Surrogate-model predictions for real and hypothetical materials (not calculations)

We ran ML-hybrid DFT (HSE06) on ScAlGe₄Te₆O₆ in P3m1, trigonal and found that its estimated E_gap is 0.2 eV. We ran ML-hybrid DFT (HSE06) on Ba2AlIr3Te12 in R-3m and found that its estimated E_gap is 0.1 eV. We ran ML-G0W0 with spin-orbit coupling on Ba₂PF in P6₃/mcm, hexagonal and found that its estimated E_gap is 1.9 eV. When Bi₂InS₄ in R3̄m, rhombohedral is calculated with ML-hybrid DFT (HSE06), the estimated E_gap is 0.0 eV. When KSc₁₁O₁₇ in P6₃/mmc, hexagonal is calculated with ML-hybrid DFT (HSE06), the estimated E_gap is 5.2 eV. We ran an ML model of an optimally tuned hybrid with spin-orbit coupling on Ag₃SnP₇ in P2₁/m, monoclinic and found that its estimated E_gap is 0.9 eV. When MgGeSb₂O₈ in Cmm2, orthorhombic is calculated with ML-DD-r²SCANH with spin-orbit coupling, the estimated E_gap is 4.3 eV. When Na₅MoTe₃ in P2₁/c, monoclinic is calculated with ML-hybrid DFT (HSE06), the estimated E_gap is 1.1 eV. When BaTiF₆ in R3̄m, rhombohedral is calculated with ML-hybrid DFT (HSE06), the estimated E_gap is 6.6 eV. We ran ML-hybrid DFT (HSE06) on Nb₃O₇I in P1, triclinic and found that its estimated E_gap is 1.9 eV. When Ba₄Cu₂CaScO₅Te₂F in P4/nmm, tetragonal is calculated with ML-HSE06+D3, the estimated E_gap is 2.3 eV. We ran ML-hybrid DFT (HSE06) on Rb2PO3F in Pnma and found that its estimated E_gap is 6.2 eV. We ran ML-hybrid DFT (HSE06) on C10H4Br4N2 in Cc and found that its estimated E_gap is 3.9 eV. When Ba₅SrTe₆ in C2/m, monoclinic is calculated with ML-hybrid DFT (HSE06), the estimated E_gap is 2.3 eV. When CaRe₂O₈ in P3̄m1, trigonal is calculated with ML-hybrid DFT (HSE06), the estimated E_gap is 5.6 eV. We ran ML-DD-r²SCANH with spin-orbit coupling on MgGaAlO₄ in Imma, orthorhombic and found that its estimated E_gap is 7.4 eV.